# Properties predicted by machine learning for real and hypothetical materials (not calculations)

Co<sub>2</sub>P<sub>2</sub>Y(041) surface in Cmmm, orthorhombic / ML-RPBE / E<sub>ad</sub> of H using RPBE -0.05 eV
single-layer bismuth oxyiodide in contact with AuIn<sub>2</sub> (111) / ML-r2SCAN+rVV10 with HSE06 band edges (remark: this method failed a lab check) / n-SBH -0.44 eV
Hf<sub>2</sub>O<sub>12</sub>Sc<sub>5</sub>(13-1) surface in C2/m, monoclinic / ML-RPBE / E<sub>ad</sub> of Cl using RPBE 0.10 eV
NaNbO<sub>3</sub> in Pnma, orthorhombic / ML-r²SCAN / modulus of elasticity in shear 87 GPa
niobium (110)/lanthanum phosphate (010) (monazite type) interface / ML-r2SCAN+rVV10 (remark: this method failed a lab check) / interface separation energy 0.93 J/m2
MgRuSnZr in F-43m, cubic / ML-r²SCAN / predicted E<sub>gap</sub> 0.91 eV
indium arsenide/Al<sub>x</sub>Ga<sub>1−x</sub>As (x = 0.5625) interface grown on In<sub>0.25</sub>Al<sub>0.75</sub>As(001) / ML-HSE06 + SOC (remark: this method failed a lab check) / conduction-band offset (Al<sub>0.5625</sub>Ga<sub>0.4375</sub>As minus InAs) 0.97 eV
Au<sub>4</sub>Cu(107) surface in I4/mmm, tetragonal / ML-r²SCAN / surface energy 0.98 J/m2
Hf<sub>3</sub>Zn in Pnma, orthorhombic / ML-r²SCAN / predicted E<sub>gap</sub> 0.00 eV
P-3m1 MgBe2N2(10-11) on Fm-3m BaO(100) / ML-r2SCAN+rVV10 with HSE06 band edges / valence-band offset (MgBe<sub>2</sub>N<sub>2</sub> minus BaO) 1.29 eV
CaBa(SeO4)2 in I-4m2 / ML-r2SCAN+U and HSE06 / static relative permittivity 7.5
monolayer SnSe on Zn(0001) / ML-r2SCAN+rVV10 with HSE06 band edges (remark: this method failed a lab check) / n-SBH 0.70 eV
tetragonal CuGa2AsS2 in No. 119 / ML-r²SCAN / average lattice thermal conductivity κ<sub>L</sub> at 300 K without isotope scattering (Boltzmann transport equation, r2SCAN) 10.1 W m⁻¹ K⁻¹
amorphous Se79Si15Ge6 oxide / ML-r2SCAN+rVV10 (remark: a learned potential made the glass) / ρ 3.95 g/cm³
KO<sub>8</sub>Se<sub>2</sub>Sm in P-1, triclinic, N<sub>O</sub> / ML-HSE06 (remark: further charges may be stable; 4f levels left out) / (0/-1) level relative to the valence band maximum 3.47 eV
amorphous Al56Zr30In11Si3 oxide / ML-r2SCAN+rVV10 (remark: a learned potential made the glass) / Young's modulus 140 GPa
BiO<sub>4</sub>V in I4<sub>1</sub>/a, tetragonal, O<sub>i</sub>, growth conditions giving the lowest defect formation energy / ML-r2SCAN with HSE06 band edges (remark: further charges may be stable) / defect formation energy with E<sub>F</sub> halfway between the VBM and CBM 2.43 eV
GeSc<sub>2</sub>Zn<sub>16</sub> in R3m, rhombohedral / ML-r²SCAN / bulk modulus B 96 GPa
Nb<sub>5</sub>B<sub>6</sub> (010)/Bi<sub>2</sub>GeTe<sub>4</sub> (0001) / ML-r2SCAN+rVV10 with HSE06 band edges (remark: this method failed a lab check) / n-SBH -0.33 eV
CrMo<sub>6</sub>S<sub>9</sub>Ti in R-3, rhombohedral / ML-r²SCAN / bulk modulus B 90 GPa
MoTe<sub>6</sub>W<sub>2</sub> in P3m1, trigonal / ML-HSE06 / predicted E<sub>gap</sub> 1.24 eV
C<sub>3</sub>H<sub>11</sub>N<sub>6</sub>O<sub>3</sub>PS<sub>2</sub> in P-1, triclinic / ML-r2SCAN+rVV10 / electron band mass 5.8 mₑ
V2C on InAlAs2(001) / ML-r2SCAN with HSE06 band edges (remark: this method failed a lab check) / n-SBH 0.53 eV
AcCeIN<sub>2</sub> in P2<sub>1</sub>/m, monoclinic / ML-HSE06 / predicted E<sub>gap</sub> 2.57 eV
In<sub>3</sub>Pr<sub>2</sub>Ra<sub>6</sub>Te<sub>15</sub>Y in P2<sub>1</sub>/c, monoclinic / ML-r2SCAN+rVV10 / electron band mass 0.57 mₑ
C8H28Ni2N12O6S6 in P-1 / ML-r2SCAN+rVV10 / predicted E<sub>gap</sub> 1.92 eV
GeIn<sub>5</sub>K<sub>4</sub>O<sub>15</sub> in C2/m, monoclinic / ML-HSE06 / predicted E<sub>gap</sub> 2.30 eV
Hf<sub>7</sub>O<sub>16</sub>Zr in I-4m2, tetragonal / ML-r²SCAN / static relative permittivity 65.3
CrPS<sub>4</sub> (2L) / ML-r2SCAN+rVV10 (remark: this method failed a lab check) / separation energy per unit area 0.254 J/m2
PtTiV<sub>2</sub> in Ama2, orthorhombic / ML-PBEsol / bulk modulus B 221 GPa
nickel arsenide/AlGaN<sub>2</sub> (000-1) interface / ML-r²SCAN / interfacial energy γ 1.95 J/m2
La2Ag5 in Ibam, (010) surface / ML-r²SCAN / electron work function 3.41 eV